According to ML-RPBE, the (110) surface plane of MnRh₅Pt₆ [#71] has an adsorption energy of CO by RPBE of -1.80 eV. At the ML-r2SCAN level, the (111) surface plane of Hf₆PtCu [#200] shows an adsorption energy of O by r2SCAN of -3.63 eV. According to ML-RPBE, the (104) surface plane of Rh₄Mg₃Ga [#123] has an adsorption energy of OH by RPBE of -0.40 eV. At the ML model of the study of adsorption in HSE06+D4 (starting from r2SCAN's structures) level, the (0001) surface of Y6Zr2Al3Co6Cu5 [P6/mmm] shows an adsorption energy of CO by HSE06+D4 of -2.50 eV. At the ML model of the study of adsorption in HSE06 (starting from r2SCAN's structures) level, the (011) surface plane of Zr₃Pd₄Si₄ [#71] shows an adsorption energy of CH3 by HSE06 of 0.05 eV. According to ML-RPBE, the (10-11) surface plane of CeIn₂Ni₉ [#166] has an adsorption energy of OH by RPBE of -0.89 eV. At the ML-r2SCAN level, the (211) surface of Co3Ge2 [P4/mbm] shows an adsorption energy of H by r2SCAN of -0.68 eV. At the ML-r2SCAN level, the (112) surface of MgPdPtCu [Pmmm] shows an adsorption energy of NH3 by r2SCAN of -0.93 eV. At the ML model of the study of adsorption in HSE06+D4 (starting from r2SCAN's structures) level, the (010) surface plane of Ag₇TeSe₃ [#8] shows an adsorption energy of CO by HSE06+D4 of -0.44 eV. At the ML-r2SCAN level, the (100) surface plane of Cu₆NbHf₈ [#97] shows an adsorption energy of H by r2SCAN of -1.14 eV. At the ML-r2SCAN level, the (111) surface plane of PtGa₂ [#225] shows an adsorption energy of CO by r2SCAN of -0.65 eV. According to ML-RPBE, the (001) surface plane of PtScZr [#129] has an adsorption energy of H by RPBE of -0.54 eV. According to ML-BEEF-vdW, on RPBE's structures, the (101) surface of Zr2TiMn3Ge6 [I41/amd] has an adsorption energy of H by BEEF-vdW of -0.55 eV. At the ML-RPBE level, the (10-10) surface plane of MoPtSn₂ [#164] shows an adsorption energy of O by RPBE of 0.08 eV. At the ML-r2SCAN level, the (110) surface plane of dimolybdenum nitride (Mo₂N) [#136] shows an adsorption energy of H by r2SCAN of -0.91 eV. According to ML-RPBE, the (100) surface of Pr3InN [Pm-3m] has an adsorption energy of H by RPBE of -0.69 eV. At the ML-RPBE level, the (010) surface of La4GeSbN [Cmcm] shows an adsorption energy of O by RPBE of -1.93 eV. At the ML-RPBE level, the (10-11) surface plane of YNi₂Sn₃ [#187] shows an adsorption energy of O by RPBE of -0.68 eV. At the ML model of the study of adsorption in HSE06+D4 (starting from r2SCAN+rVV10's structures) level, the (11-20) surface of SbYSe3 [R3c] shows an adsorption energy of CO by HSE06+D4 of -0.63 eV. At the ML-r2SCAN level, the (113) surface of Nb2S [P4/nmm] shows an adsorption energy of CO by r2SCAN of -2.47 eV. According to ML-RPBE, the (0001) surface of Co2Pt7 [P-31m] has an adsorption energy of O by RPBE of 1.92 eV. According to ML-r2SCAN, the (001) surface plane of Mg₃BeTe₄ [#115] has an adsorption energy of H2O by r2SCAN of -1.05 eV. According to ML-RPBE, the (100) surface plane of Cu₃Ru₂O₇ [#13] has an adsorption energy of CO by RPBE of -0.80 eV. According to ML-RPBE, the (20-21) surface plane of Ta₃B₈ [#191] has an adsorption energy of Cl by RPBE of -1.36 eV. According to an ML model of the study of adsorption in HSE06 (starting from r2SCAN's structures), the (21-31) surface plane of Hf₃Bi₄ [#176] has an adsorption energy of OH by HSE06 of -2.06 eV. According to ML-RPBE, the (011) surface plane of AuSn [#62] has an adsorption energy of O by RPBE of 1.08 eV. According to ML-r2SCAN, the (11-20) surface plane of Y₄CoAl₂ [#166] has an adsorption energy of O by r2SCAN of -3.38 eV. According to ML-RPBE, the (100) surface plane of Zr₅Ge₃ [#140] has an adsorption energy of Cl by RPBE of -2.83 eV. According to ML-RPBE, the (100) surface plane of GdMnO₄ [#141] has an adsorption energy of N by RPBE of 2.79 eV. At the ML-RPBE level, the (110) surface plane of IrAl [#221] shows an adsorption energy of H by RPBE of -0.48 eV. At the ML model of the study of adsorption in HSE06+D4 (starting from r2SCAN's structures) level, the (210) surface plane of HgIn₄P₄S [#82] shows an adsorption energy of CO by HSE06+D4 of -0.49 eV. At the ML-RPBE level, the (0001) surface plane of RbScO₂ [#166] shows an adsorption energy of N by RPBE of 1.28 eV.